* triclinic SrTi₆O₁₃ (space group P1̄): ML-r2SCANh static dielectric constant 48.2
* orthorhombic Ca₂TiO₄ (space group Cmmm): ML-DFT (r2SCAN) static dielectric constant 21.2
* CuVS3 (space group Pnma): ML-DFT (r2SCAN) static dielectric constant 24.5
* NaPrTe2 (space group Fd-3m): ML-DFT (r2SCAN) static dielectric constant 15.6
* monoclinic SrTiO₃ (space group C2/c): ML-r2SCANh static dielectric constant 11.9
* Ca3SnTe4 (space group P4/mmm): ML-r2SCAN and r2SCAN+rVV10 static dielectric constant 71
* LuNbBi3SbO10 (space group P21/c): ML-r2SCAN+U and HSE06 static dielectric constant 54.3
* triclinic Ac₃Al₆Bi₃S₁₇ (space group P1): ML-DFT (r2SCAN) static dielectric constant 18.4